NbV₃Cu₆B₉RuS₄ (space group #2), neutral vacant Cu site, Cu-rich by ML-r²SCAN -> formation energy before geometry optimization 0.65 eV
AlOs₆Ag₂ (space group #69), neutral vacant Al site, Al-rich by ML-r²SCAN -> formation energy before geometry optimization 3.00 eV
Bi4PdAu (space group Pmm2), neutral Bi vacancy, Bi-rich by ML-r²SCAN -> formation energy before geometry optimization 1.23 eV
CaPF₇ (space group #2), neutral vacant F site, F-rich by ML-r²SCAN -> formation energy before geometry optimization 5.15 eV
Mn₂NbB₄ (space group #71), neutral vacant B site, B-rich by ML-r²SCAN -> formation energy before geometry optimization 1.64 eV
Mo₄GaTe₄S₄ (space group #216), neutral vacant Te site, Te-rich by ML-r²SCAN -> formation energy before geometry optimization 2.86 eV
ScLaO₃ (space group #167), neutral vacant O site, O-rich by ML-r²SCAN -> formation energy before geometry optimization 6.9 eV
BaAu2 (space group P6/mmm), neutral Au vacancy, Au-rich by ML-r²SCAN -> formation energy before geometry optimization 1.09 eV